ML-DFT (PBEsol) gives rhombohedral Sr$_8$SmY$_7$Te$_4$Zn$_{12}$ (space group R3m) a shear modulus of 25.7 GPa.
ML-hybrid DFT (HSE06) gives a Li dopant on a Ca site in monoclinic CaSiO$_3$ (space group P2$_1$/c) (remark: further charges may be stable) a transition level above valence band (0/-1) of 1.04 eV.
ML-r2SCAN+rVV10 gives the trigonal Ba$_3$Ca$_3$YAl$_2$Pt$_3$ (0001) surface (space group P3m1) a work function of 2.65 eV.
an ML model of a dielectric-dependent hybrid with spin–orbit coupling predicts that Ba0.5Ca0.5Sn0.5Ti0.5O3/KTaO3 on PbTiO3(001) (remark: this method failed a lab check) has a hole barrier from the first layer into the second of -0.13 eV.
ML-DFT (r2SCAN) predicts that monoclinic KAlGeO$_4$ (space group C2/m) has a shear modulus of 28.5 GPa.
ML-DFT (r2SCAN) predicts that an AuCu gate on amorphous ZrO$_2$ (remark: a learned potential made the glass) has a unrelaxed work of separation of 0.87 J/m².
ML-r2SCAN+U gives BaNiSe2 (space group Cmcm) a mean linear thermal expansion at 300 K of 16.7 ppm/K.
ML-HSE06 with spin–orbit coupling gives In0.5625Al0.4375As0.375P0.625/GaAs0.0625P0.9375 on GaP(001) (remark: this method failed a lab check) an electron barrier from the first layer into the second of 0.41 eV.
ML-DFT (r2SCAN) gives tetragonal LiBaSb (space group P4/nmm) (remark: without LO-TO splitting) a highest zone-center phonon frequency of 312 cm-1.
ML-DFT (r2SCAN) gives orthorhombic La$_9$In$_8$F$_6$ (space group Fmm2) an estimated band gap of 0.00 eV.
ML-DFT (r2SCAN) gives glassy Ni–W–N (55 at.% Ni, 14 at.% W and 31 at.% N) (remark: a learned potential made the glass; the modulus is about 15% above a fully relaxed glass's) a Young's modulus of 127 GPa.
ML-r2SCAN+U gives monoclinic CaLaMgTaO$_6$ (space group P2$_1$) a shear modulus of 85 GPa.
ML-r2SCAN+rVV10 predicts that the tetragonal BaAl$_2$Te$_4$(100)/tetragonal AgGaSe$_2$(101) interface (remark: this method failed a lab check) has a work of separation of 0.32 J/m².
ML-r2SCAN+rVV10 gives amorphous Si71Ni18Y5Zn6 oxide (remark: a learned potential made the glass) a density of 2.82 g/cm³.
ML-DFT (r2SCAN) predicts that ZrCoGeH (space group P-1) has a phonon-limited resistivity at 300 K of 48 μΩ cm.
ML-DFT (r2SCAN) predicts that the (111) surface of EuBi2O6 (space group P4/mmm) has a work function of 5.66 eV.